Please note that all values here are machine-learned estimates of the indicated method's results, not actual calculations or measurements. Some random noise has been added.

Our surrogate HSE06 estimate of the pairwise binding energy for 3C-SiC containing the S-on-C substitution and substitutional Bi on the Si site as nearest neighbours (remark: all defects neutral) is 0.43 eV.
The pair binding strength (energy by which the neutral pair lies below its separate neutral constituents) obtained with surrogate HSE06 for an interstitial Pt atom directly beside the Co interstitial in Ga2O3 (C2/m) is 1.9 eV.
Surrogate HSE06 defect-defect binding energy for the 1NN complex of Ta at a site normally held by Zn with In substituting for Zn in ZnTe (remark: all defects neutral): 0.7 eV.
Modelling the 1NN complex of interstitial Li with the As_O substitutional defect in ZrO2 with surrogate HSE06, one finds that the neutral-state binding energy is 2.65 eV.
